{"formula": "H₂₆C₁₅SN₂O₁₁", "sg": "P-1", "xc": "ML-r2SCAN", "effective LO phonon energy ħω_LO [meV]": 54.4}